Surrogate-model predictions (not simulated directly):

With ML-r2SCAN, we obtain for V3Ge on Si(001) an interfacial energy σ of 0.9 J/m^2.

With ML-r²SCAN+rVV10, we obtain for KLa(SO4)2·H2O [P3221] a bulk elastic modulus of 48 GPa.